# A fitted model's guesses

[ML-DFT (r2SCAN)] Sr-K-Sn compound SrK2Sn9 (P4/mmm): states at Fermi level with spin-orbit coupling = 0.26 per eV per atom
[ML-DFT (r2SCAN)] Li6Ca6Ga4NiRu5 (P-1): reflectance (dip in reflectance) = 48 %
[ML-r2SCAN shifted to the HSE06 gap] TlNTeO3Ba4 (P-1): Abbe number = 8
[ML-DFT (r2SCAN)] La5Si2Bi (I4/mcm), Vac_Si^× center, Si-rich conditions: change of net moment = 0.7 μB